- Pt(111) on YOF(0001) (rhombohedral oxyfluoride structure): ML-r2SCAN+rVV10 with HSE06 band edges electron barrier 4.34 eV
- Tl(0001)/AlF3(11−20): ML-r2SCAN+rVV10 with HSE06 band edges electron barrier 1.03 eV
- Au(111)/SrHfO3(001): ML-r2SCAN+rVV10 with HSE06 band edges electron barrier 2.86 eV
- Pb(001) on Sr-ended SrHfO3(101) (orthorhombic perovskite structure): ML-r2SCAN+rVV10 with HSE06 band edges electron barrier 2.81 eV
- Li(110)/Ta3N5(011): ML-r2SCAN+rVV10 with HSE06 band edges electron barrier -0.06 eV
- TiN(001)/LaAlO3(11−20): ML-r2SCAN+rVV10 with HSE06 band edges electron barrier 0.80 eV
- TiN(001)/baddeleyite-type ZrO2(−111): ML-r2SCAN+rVV10 with HSE06 band edges electron barrier 0.95 eV
- Cu(111) on BaSO4(100) (baryte structure): ML-r2SCAN+rVV10 with HSE06 band edges electron barrier 3.33 eV
- CuAu(101)/BaWO4(101): ML-r2SCAN+rVV10 with HSE06 band edges electron barrier 3.14 eV
- Bi(0001) on ZnWO4(010) (wolframite structure): ML-r2SCAN+rVV10 with HSE06 band edges electron barrier 0.69 eV
- Ag(111)/α-cristobalite-type SiO2(111): ML-r2SCAN+rVV10 with HSE06 band edges electron barrier 4.79 eV
- K(110)/LiF(110): ML-r2SCAN+rVV10 with HSE06 band edges electron barrier 4.01 eV
- Al3Sc(111)/SnO2(110): ML-r2SCAN+rVV10 with HSE06 band edges electron barrier -0.50 eV
- Ta(110)/Sb2O3(100): ML-r2SCAN+rVV10 with HSE06 band edges electron barrier 1.08 eV
- TiAl(101)/YF3(111): ML-r2SCAN+rVV10 with HSE06 band edges electron barrier 3.29 eV
- Ir(111)/K-ended KMgF3(001): ML-r2SCAN+rVV10 with HSE06 band edges electron barrier 6.16 eV
- NiAl(110)/α-cristobalite-type SiO2(101): ML-r2SCAN+rVV10 with HSE06 band edges electron barrier 3.93 eV
- Pb(001) on CaTiO3(100) (orthorhombic perovskite structure): ML-r2SCAN+rVV10 with HSE06 band edges electron barrier 0.23 eV
- Al3Sc(111) on Al2O3(100) (β-gallia structure): ML-r2SCAN+rVV10 with HSE06 band edges electron barrier 2.57 eV
- In(101) on Al2SiO5(101) (andalusite structure): ML-r2SCAN+rVV10 with HSE06 band edges electron barrier 2.44 eV
- Y(0001)/Hf-ended SrHfO3(010): ML-r2SCAN+rVV10 with HSE06 band edges electron barrier 1.03 eV
- W(110)/Li2CO3(001): ML-r2SCAN+rVV10 with HSE06 band edges electron barrier 3.71 eV
- Rh(001) on MgCO3(10−14) (calcite structure): ML-r2SCAN+rVV10 with HSE06 band edges electron barrier 2.97 eV
- In(101)/SrMoO4(001): ML-r2SCAN+rVV10 with HSE06 band edges electron barrier 0.75 eV